Compound  Space group  Method  Surface formation energy [J/m²]
Ni₃In₆Pb(001) slab  Pmmn  ML-r²SCAN  0.5
LaY₂Zr₉N₁₂(11-20) slab  P-6  ML-r²SCAN  1.8